compound & space group & method & result \\
\hline
BiRh7O12 & Im-3 & ML-DFT (r2SCAN) & average volume per atom 10.8 Å³ per atom \\
Na2Ca3ZrO6 & C2/m & ML-hybrid DFT (HSE06) & predicted Eg (direct) 5.94 eV \\